Values estimated by a neural network for materials that may not exist (not calculations)

When an AlxGa1−xSb (x = 0.25)/GaAs1−xSbx (x = 0.4375) heterostructure, coherently strained to (001)-oriented In0.625Al0.375As is calculated with ML-HSE06 with spin–orbit coupling (remark: this method failed a lab check), the valence band lineup (Al0.25Ga0.75Sb measured from GaAs0.5625Sb0.4375) is 0.30 eV.